Estimates for ideal, clean interfaces

- Pt (110) (Fm-3m) covered by Ni3B (010) (Pnma): surrogate r2SCAN+rVV10 ideal work of separation 4.45 J/m2
- In(101) on Pd2Si(0001) (Fe2P structure): surrogate r2SCAN+rVV10 (remark: this method has passed no lab check, and failed one on pairs that react) ideal work of separation 2.06 J/m2